a-W0.65Ca0.28Ta0.07O2.405
functional: ML-r2SCAN+rVV10
remark: a learned potential made the glass
elastic modulus (E): 41.6 GPa

amorphous Hf69Nb16Mg15 oxide
functional: ML-r2SCAN+rVV10
remark: a learned potential made the glass
elastic modulus (E): 137 GPa

a-W0.48Al0.28Si0.24O2.34
functional: ML-r2SCAN+rVV10
remark: a learned potential made the glass
elastic modulus (E): 46.7 GPa

a-Ta0.69Zr0.22Si0.09O2.345
functional: ML-r2SCAN+rVV10
remark: a learned potential made the glass
elastic modulus (E): 95 GPa

a-In0.53Y0.33Ga0.14O1.5
functional: ML-r2SCAN+rVV10
remark: a learned potential made the glass
elastic modulus (E): 109 GPa

a-In51Te49
functional: ML-r2SCAN+rVV10
remark: a learned potential made the glass
elastic modulus (E): 31.4 GPa

a-Hf0.69Sn0.17In0.14O1.93
functional: ML-r2SCAN+rVV10
remark: a learned potential made the glass
elastic modulus (E): 140 GPa

a-As26Ga7S67
functional: ML-r2SCAN+rVV10
remark: a learned potential made the glass
elastic modulus (E): 16.0 GPa

a-Ga0.79Zn0.09Sn0.06In0.06O1.485
functional: ML-r2SCAN+rVV10
remark: a learned potential made the glass
elastic modulus (E): 117 GPa

a-Si–H (5 at.% Si and 95 at.% H, 3.284 g/cc)
functional: ML-r2SCAN+rVV10
remark: a learned potential made the glass
elastic modulus (E): 431 GPa

amorphous Hf77Ni14Al9 oxynitride with 50% N
functional: ML-r2SCAN+rVV10
remark: a learned potential made the glass
elastic modulus (E): 161 GPa

Ag79Ge21 metallic glass
functional: ML-r2SCAN+rVV10
remark: a learned potential made the glass
elastic modulus (E): 55 GPa

amorphous Hf57Al31Zr12 oxynitride with 38% N
functional: ML-r2SCAN+rVV10
remark: a learned potential made the glass
elastic modulus (E): 163 GPa

amorphous Ge56Al44 oxide
functional: ML-r2SCAN+rVV10
remark: a learned potential made the glass
elastic modulus (E): 89 GPa

amorphous Fe79Ti21 oxide
functional: ML-r2SCAN+rVV10
remark: a learned potential made the glass
elastic modulus (E): 107 GPa

amorphous Ge23Sr44S33
functional: ML-r2SCAN+rVV10
remark: a learned potential made the glass
elastic modulus (E): 39.6 GPa

amorphous Zr17Mo42Hf29Cu12
functional: ML-DFT (r2SCAN)
remark: a learned potential made the glass; the modulus is about 15% above a fully relaxed glass's
elastic modulus (E): 99 GPa

a-Si0.67Zn0.33O1.67
functional: ML-r2SCAN+rVV10
remark: a learned potential made the glass
elastic modulus (E): 63 GPa

amorphous Ca70In15Hf15 oxide
functional: ML-r2SCAN+rVV10
remark: a learned potential made the glass
elastic modulus (E): 84 GPa

amorphous Ge19Si12Sb6Te63
functional: ML-r2SCAN+rVV10
remark: a learned potential made the glass
elastic modulus (E): 20.2 GPa

amorphous La83H17 at 2.230 g/cm³
functional: ML-r2SCAN+rVV10
remark: a learned potential made the glass
elastic modulus (E): 37.6 GPa

a-Si0.91La0.09OxNy (N/(N+O) = 0.29)
functional: ML-r2SCAN+rVV10
remark: a learned potential made the glass
elastic modulus (E): 108 GPa

amorphous Ta58Y28Zr14 oxide
functional: ML-r2SCAN+rVV10
remark: a learned potential made the glass
elastic modulus (E): 106 GPa

a-Zr0.59Al0.31Bi0.1O1.795
functional: ML-r2SCAN+rVV10
remark: a learned potential made the glass
elastic modulus (E): 131 GPa

a-Zn0.58Ga0.24W0.18O1.48
functional: ML-r2SCAN+rVV10
remark: a learned potential made the glass
elastic modulus (E): 73 GPa

a-Al0.31Sn0.26In0.25Ga0.18O1.63
functional: ML-r2SCAN+rVV10
remark: a learned potential made the glass
elastic modulus (E): 127 GPa

a-In42Sb21Se37
functional: ML-r2SCAN+rVV10
remark: a learned potential made the glass
elastic modulus (E): 36.4 GPa

amorphous Fe50B29C21
functional: ML-DFT (r2SCAN)
remark: a learned potential made the glass; the modulus is about 15% above a fully relaxed glass's
elastic modulus (E): 217 GPa

a-B0.5Sc0.37Ca0.13O1.435
functional: ML-r2SCAN+rVV10
remark: a learned potential made the glass
elastic modulus (E): 83 GPa

a-Ta0.87Si0.06Al0.07O2.4
functional: ML-r2SCAN+rVV10
remark: a learned potential made the glass
elastic modulus (E): 89 GPa

amorphous As57Ge21Se22
functional: ML-r2SCAN+rVV10
remark: a learned potential made the glass
elastic modulus (E): 30.1 GPa

amorphous Si71Ca29 oxynitride with 39% N
functional: ML-r2SCAN+rVV10
remark: a learned potential made the glass
elastic modulus (E): 110 GPa